Estimated by a model fitted to DFT

crystal	space group	case	method	remark	result
zincblende silicon carbide	-	germanium–beryllium complex (Ge_Si–Be_C)	ML-predicted hybrid DFT (HSE06)	-	complex binding energy ((Be_C-Ge_Si)^{•} from Be_C^{•} + Ge_Si^{×}, positive = bound) 0.47 eV
hafnon (hafnium silicate)	-	nitrogen–fluorine complex (N_i–F_O)	ML-predicted hybrid DFT (HSE06)	-	complex binding energy ((F_O-N_i)′′′ from F_O′ + N_i′′, positive = bound) 0.16 eV
gallium nitride	-	iodine–arsenic complex (I_N–As_N)	ML-predicted hybrid DFT (HSE06)	-	complex binding energy ((As_N-I_N)^{×} from As_N^{×} + I_N^{×}, positive = bound) 0.18 eV
bixbyite indium oxide	-	magnesium–beryllium complex (Mg_In–Be_In)	surrogate hybrid DFT (HSE06)	shallow levels aren't counted	(−/2−) CTL above the VBM 1.68 eV
monoclinic IGZO	P2/m	tin–lanthanum complex (Sn_Zn–La_Ga), chemically ordered alloy	ML-predicted hybrid DFT (HSE06)	-	complex binding energy (neutral defects, positive = bound) 0.08 eV
InP	F-43m	Ga migration by the interstitial mechanism, zinc-blende, charge -1	surrogate DFT (r2SCAN)	-	migration barrier 1.07 eV
cassiterite (tin dioxide)	-	vacancy–carbon complex (V_Sn–C_O)	surrogate hybrid DFT (HSE06)	-	complex binding energy (Fermi level at the conduction band minimum, positive = bound) 4.58 eV
zinc telluride	-	diffusion of zinc-site niobium via zinc vacancies, +1 charge state	ML-estimated hybrid DFT (HSE06)	-	migration barrier 1.65 eV
aluminum nitride	-	nitrogen–arsenic complex (N_i–As_N)	estimated hybrid DFT (HSE06)	-	complex binding energy ((As_N-N_i)^{••} from As_N^{•} + N_i^{•}, positive = bound) 1.16 eV
zincblende Si0.5Ge0.5	F-43m	silicon–boron complex (Si_i–B_Ge), chemically ordered alloy	estimated hybrid DFT (HSE06)	shallow levels aren't counted	(+/−) CTL above the VBM 0.84 eV
zincblende boron arsenide	-	interstitial molybdenum diffusion, +1 charge state	estimated DFT (r2SCAN)	-	migration barrier 2.45 eV
silicon	-	nitrogen–indium complex (N_i–In_Si)	estimated hybrid DFT (HSE06)	-	complex binding energy ((In_Si-N_i)′ from In_Si′ + N_i^{×}, positive = bound) 0.47 eV
α-quartz silica	-	diffusion of oxygen-site iodine via oxygen vacancies, -1 charge state	ML-DFT (r2SCAN)	-	migration barrier 4.96 eV
monoclinic hafnium oxide	-	zirconium–arsenic complex (Zr_Hf–As_Hf)	ML-estimated hybrid DFT (HSE06)	shallow levels aren't counted	(−/3−) CTL above the VBM 4.83 eV
theta-alumina	-	zirconium–cadmium complex (Zr_Al–Cd_Al)	estimated hybrid DFT (HSE06)	-	complex binding energy ((Cd_Al-Zr_Al)′ from Cd_Al′ + Zr_Al^{×}, positive = bound) 0.21 eV
diamond (carbon)	-	chlorine–aluminum complex (Cl_C–Al_C)	ML-predicted hybrid DFT (HSE06)	-	complex binding energy ((Al_C-Cl_C)^{×} from Al_C′ + Cl_C^{•}, positive = bound) 2.42 eV